These calculated values have been blurred a little, so none is exact

Calculations on the Al_Zr-H_i complex in m-ZrO2 with approximate HSE06 yield a 0/-2 level relative to the VBM of 4.22 eV.
With approximate HSE06, we obtain for the Li interstitial immediately neighbouring the Pt_Si substitutional defect in diamond cubic Si (Fd-3m) a +1/0 level, VBM-referenced of 0.42 eV.
With approximate HSE06, we obtain for the nearest-neighbour pair of Al on the Si sublattice and Al substituting for Si in α-quartz SiO2 a ε(-1/-2) − E_V of 3.07 eV.
With approximate HSE06, we obtain for the As_Si-Si_C pair in 4H-SiC (P63mc) (remark: As_Si–Si_C(+1) can rearrange into a lower defect; As_Si–Si_C can rearrange into a lower defect) an energy of the +1/-1 transition above the valence band top of 3.06 eV.
With approximate HSE06, we obtain for the nearest-neighbour pair of the Al_Zn substitutional defect and the H interstitial in zinc-blende ZnS a transition level for +2/0 relative to the VBM of 1.06 eV.
Calculations on Ge vacancy in zinc-blende SiGe (an ordered alloy) with approximate HSE06 (remark: v_Ge(-1) can rearrange into a lower defect; v_Ge(-2) can rearrange into a lower defect) yield a -1/-2 charge-state transition energy above the VBM of 0.98 eV.
With approximate HSE06, we obtain for a C atom at an interstitial site in C (Fd-3m) a (+1/0) level measured from the valence band maximum of 1.13 eV.
With approximate HSE06, we obtain for a missing Si atom in orthorhombic Si2N2O (remark: the host may rearrange around v_Si(-2); v_Si can rearrange into a lower defect) a 0/-2 ionization level above the VBM of 2.52 eV.
With approximate HSE06, we obtain for the Ga_Hf-V_O complex in Hf0.5Zr0.5O2 in hafnia's polar orthorhombic form, with Hf and Zr in alternate (001) planes a transition level above valence band (+2/+1) of 0.61 eV.
With approximate HSE06, we obtain for Cd on Ga's site next to a vacancy of Ga in wurtzite GaN (remark: Cd_Ga–v_Ga(+2) can rearrange into a lower defect; the host may rearrange around Cd_Ga–v_Ga(+2); Cd_Ga–v_Ga(+1) can rearrange into a lower defect; the host may rearrange around Cd_Ga–v_Ga(+1); Cd_Ga–v_Ga can rearrange into a lower defect) a ε(+2/+1) above the valence band maximum of 0.8 eV.
Calculations on the Sc_Hf-Ti_Hf complex in ferroelectric orthorhombic HfO2 with approximate HSE06 yield a transition level above valence band (-1/-2) of 4.03 eV.
With approximate HSE06, we obtain for the 1NN complex of Mo on the In sublattice with an interstitial F atom in bixbyite In2O3 (Ia-3) a +1/0 ionization level above the VBM of 3.27 eV.
With approximate HSE06, we obtain for the Al_Si-Ti_Hf pair in hafnon, HfSiO4 a transition level above valence band (+1/0) of 0.43 eV.
With approximate HSE06, we obtain for interstitial O next to interstitial O in crystalline InGaZnO4, with Ga and Zn ordered in rows (remark: O_i–O_i(-4) may not be converged; at or just beyond a band edge in HSE06) a location of ε(-2/-4) above the valence band edge of 2.84 eV.
Calculations on Mg on Ga's site next to a vacancy of Ga in β-Ga2O3 with approximate HSE06 (remark: Mg_Ga–v_Ga(+2) can rearrange into a lower defect; the host may rearrange around Mg_Ga–v_Ga(+2); Mg_Ga–v_Ga(+1) can rearrange into a lower defect; the host may rearrange around Mg_Ga–v_Ga(+1); Mg_Ga–v_Ga can rearrange into a lower defect) yield a +2/+1 thermodynamic level (from VBM) of 0.58 eV.
Calculations on a vacancy on the O site in α-quartz GeO2 (P3121) with approximate HSE06 (remark: at or just beyond a band edge in HSE06) yield a transition level for 0/-1 relative to the VBM of 5.13 eV.
With approximate HSE06, we obtain for an extra Cu atom between lattice sites with the N-on-O substitution as its nearest neighbour in α-Al2O3 (R-3c) (remark: the host may rearrange around N_O–Cu_i(-2)) a ε(0/-2) − E_V of 7.36 eV.
With approximate HSE06, we obtain for P on Ge's site next to P on Ge's site in Ge-I a transition level above valence band (+2/+1) of -0.33 eV.
With approximate HSE06, we obtain for a complex of C occupying one N site and Ti at a site normally held by Al at nearest-neighbour separation in wurtzite AlN (P63mc) (remark: C_N–Ti_Al(+4) may not be converged) a thermodynamic charge transition level (+4/+1) from the valence band of 0.25 eV.
Calculations on Ta on the Sn sublattice and a single Al atom replacing Sn on neighbouring sites in rutile SnO2 with approximate HSE06 yield a transition level above valence band (+1/0) of 0.75 eV.